Surrogate-model predictions

Hf migration by the interstitial mechanism in SiC (P63mc) (4H, charge +2) was studied in ML-estimated HSE06, where its migration barrier equals 2.34 eV. A defect pair of vanadium at an interstitial site and La incorporated on the Hf sublattice in monoclinic HfO<sub>2</sub> was studied in estimated HSE06 (remark: shallow levels aren't counted), where its transition level below conduction band (+3/+2) equals 5.56 eV.